Estimates from a network trained on simulations for known or invented materials (not calculations):

* K2O18RbTa3Te3 (P321), T/K = 300: ML-r2SCAN isotopically pure κph 1.85 W m-1 K-1
* CsF6MoZn (Imma), T/K = 300: ML-r²SCAN+U isotopically pure κph 1.06 W m-1 K-1
* Fe3Ge2Mn2O30Pt6Ta3 (P4/nmm), T/K = 300: ML-r²SCAN+U isotopically pure κph 11.6 W m-1 K-1
* Ca2SnSe3F2 (Pnma): ML-r2SCAN isotopically pure average lattice thermal conductivity at 300 K (r2SCAN, BTE) 1.25 W m-1 K-1